# Properties predicted by machine learning for real and hypothetical materials

Compound  Space group  Case  Theory  Result
CoIrZnAl  I4mm  -  ML-r2SCAN meta-GGA  interband part of Im ε(ω) at a photon energy of 3 eV 9.8
LiCdCl<sub>3</sub>  Cmc2<sub>1</sub>  -  ML-r²SCAN+rVV10 shifted to the HSE06 gap  refractive index along the c axis at 589 nm 1.83
Ta<sub>3</sub>CoAl<sub>2</sub>N  C2/m  -  ML-r2SCAN meta-GGA  reflectance at a wavelength of 550 nm 50.7 %
Mo3Ga5  Cmmm  -  ML-r2SCAN meta-GGA  reflectance at a wavelength of 650 nm 49.6 %
SrRhIrAl<sub>2</sub>  I-4m2  -  ML-r2SCAN meta-GGA  minimum principal-axis bare plasma energy ħω_p,min 2.52 eV
Cs<sub>3</sub>Cu<sub>2</sub>Cl<sub>5</sub>  Pnma  -  ML-r²SCAN shifted to the HSE06 gap with spin–orbit coupling  ideal solar cell efficiency for a 0.5 μm thick absorber with direct absorption only 0.0 %
Sc4Ru3Al  R-3m  -  ML-r2SCAN meta-GGA  absorption cross section per particle volume (C<sub>abs</sub>/V) for a small sphere immersed in water, 400 to 700 nm 15.0 μm²/μm³
Ca<sub>2</sub>FeNbO<sub>6</sub>  P2<sub>1</sub>/c  at 300 K  ML-r²SCAN+U  κ<sub>lat</sub> 5.1 W/(m·K)
ScMg<sub>2</sub>Zn  Cmcm  -  ML-r2SCAN meta-GGA  mass per unit volume 3.21 g/cm³
NaTl<sub>2</sub>V<sub>3</sub>F<sub>12</sub>  R-3m  -  ML-r²SCAN+U shifted to the HSE06 gap  optical absorption edge at 1 μm⁻¹ (direct transitions only) 3.64 eV
Mn<sub>20</sub>Al<sub>9</sub>Ga<sub>3</sub>Ge<sub>8</sub>  Cmcm  -  ML-r2SCAN meta-GGA  Fermi-level DOS including spin-orbit effects 0.464 per eV per atom
Ga<sub>2</sub>Zn<sub>5</sub>Cs  Cmcm  -  ML-r2SCAN meta-GGA  modulus of hydrostatic compression 37 GPa